Estimates from a network trained on simulations for real and hypothetical materials (not first-principles results).

[ML-r2SCAN+rVV10] PtRaF [Cmcm, no. 63]: interband ε2 (0.75 eV) = 0.72
[ML-r²SCAN] InCoTi6 [Pm-3, no. 200]: longitudinal sound speed = 5.42 km/s
[ML-r2SCAN+rVV10] C14F8N4S6 [P-1, no. 2]: electron density of states mass = 5.0 m_e
[ML-r²SCAN] Hf7Sn8GeO32 [Fmmm]: vibrational free energy (200 K) = 58.9 meV/atom
[ML-r2SCAN+U] HfF4 [I4_1/a, no. 88], 300 K: lattice thermal diffusivity = 1.72 mm²/s
[ML-r²SCAN] Ag3Ni15Ga12Y6Gd2 [P-4m2, no. 115]: Young's modulus = 109 GPa
[ML-r2SCAN+rVV10] Al2Br5 [P2_1/m, no. 11], 300 K: median free path (heat carriers) = 8.8 nm
[ML-r2SCAN+rVV10] SrInCuBi2Te2O4 [P4/nmm]: Young's modulus = 86 GPa